a-Hf-Al-La-Si-O (cation ratio Hf:Al:La:Si = 41:28:22:9) / ML-r2SCAN+rVV10 (remark: a learned potential made the glass) / formation energy: -3.56 eV atom⁻¹
In₃Zr/amorphous hafnium oxide / ML-r2SCAN (remark: a learned potential made the glass; this method failed a lab check) / WF_eff: 3.87 eV
monoclinic Mg₄LaIr₃O₁₂ (#12), (201̄) face / ML-r2SCAN / surface energy γ: 1.35 J m-2
monoclinic Rb₁₂Li₃Tl₄Sn₆HO₂₃ (#6) / ML-HSE06 / predicted E_gap: 2.85 eV
KZnCeO3 (P21/m) / ML-r2SCAN / electron effective mass m*: 0.65 m_e
monoclinic Rb₂Al₂Zn₃Se₈ (#6), (001) face / ML-r2SCAN / surface energy γ: 0.21 J m-2
S5 U2 Zr1 (Pnma), U/S site exchange, charge: 0 / ML-r2SCAN+rVV10 / energy required to interchange two atoms on nearby lattice sites: 7.07 eV
a-S-Sb-Se-Ga (20 at.% Sb, 14 at.% Se and 12 at.% Ga, balance S) / ML-r2SCAN+D3 (remark: a learned potential made the glass) / formation energy: -0.26 eV atom⁻¹
Zn3PI3 (Pm) / ML-r2SCAN+rVV10 / electron effective mass m*: 0.230 m_e
hexacelsian (barium aluminosilicate) (#147) / ML-GW (G₀W₀@r2SCAN) / predicted E_gap: 8.32 eV
a-Al-In-Ga-Zn-O (cation ratio Al:In:Ga:Zn = 33:28:26:13) / ML-r2SCAN (remark: a learned potential made the glass) / static dielectric constant: 11.7
Ti4Sb2N (I4/mmm) / ML-r2SCAN / ΔEf: -0.92 eV atom⁻¹